# Properties predicted by machine learning for known or invented materials

Compound & Symmetry & Functional & ε$_{inf}$ \\
\hline
Mg4TeSe3 & Pmn21 & ML-HSE & 4.44 \\